ML-HSE06 + spin-orbit coupling gives In0.25Al0.75As0.625Sb0.375/Al0.9375Ga0.0625As on GaAs(001) (remark: this method failed a lab check) a valence band step from Al0.9375Ga0.0625As to In0.25Al0.75As0.625Sb0.375 of 0.9 eV.
ML-HSE06 + spin-orbit coupling predicts that AlAs/In0.3125Al0.6875As0.75P0.25 on InP(001) (remark: this method failed a lab check) has a valence band step from In0.3125Al0.6875As0.75P0.25 to AlAs of 0.0 eV.
ML-HSE06 + spin-orbit coupling predicts that Zn0.375Cd0.625Se/AlSb on Hg0.6875Mg0.3125Se(001) (remark: this method failed a lab check) has a valence band step from AlSb to Zn0.375Cd0.625Se of -1.1 eV.
ML-HSE06 + spin-orbit coupling predicts that the AlAs/In0.6875Ga0.3125P heterojunction, strained to GaAs0.4375P0.5625 (001) (remark: this method failed a lab check) has a valence band step from In0.6875Ga0.3125P to AlAs of -0.1 eV.